{"compound": "Ba2SiS4", "space_group": "Pnma", "system": "Si on S's site", "method": "ML-HSE", "remark": "further charges may be stable", "(+1/0) level relative to the valence band maximum [eV]": 1.90}
{"compound": "Mg₂VN₃ (magnesium vanadium nitride)", "space_group": "#36", "system": "Ta_V", "method": "ML-HSE", "remark": "further charges may be stable", "(+1/0) level relative to the valence band maximum [eV]": 0.09}
{"compound": "GeS₂", "space_group": "#14", "system": "B_Ge", "method": "ML-DD-RSH-CAM", "remark": "further charges may be stable", "(+1/0) level relative to the valence band maximum [eV]": 1.13}
{"compound": "Mo₂O₃(VO₄)₂", "space_group": "#62", "system": "Co_Mo", "method": "ML-r2SCAN with HSE06 band edges", "remark": "further charges may be stable", "(+1/0) level relative to the valence band maximum [eV]": 1.09}
{"compound": "AgScSe₂ (silver scandium selenide)", "space_group": "#164", "system": "Mn_Sc", "method": "ML-DD-RSH-CAM", "remark": "further charges may be stable", "(+1/0) level relative to the valence band maximum [eV]": 0.01}
{"compound": "Hg₃CsSe₂ (mercury cesium selenide)", "space_group": "#214", "system": "Sr_Hg", "method": "ML-HSE", "remark": "further charges may be stable", "(+1/0) level relative to the valence band maximum [eV]": 0.51}
{"compound": "ordered W₀.₅Mo₀.₅S₂", "space_group": "#187", "system": "Re_Mo", "method": "ML-DD-RSH-CAM", "remark": "further charges may be stable", "(+1/0) level relative to the valence band maximum [eV]": 0.97}
{"compound": "Al₁₄In₃Ga₃Sb₂₀ (aluminum indium gallium antimonide)", "space_group": "#5", "system": "Sb_In", "method": "ML-r2SCAN with HSE06 band edges", "remark": "further charges may be stable", "(+1/0) level relative to the valence band maximum [eV]": 0.80}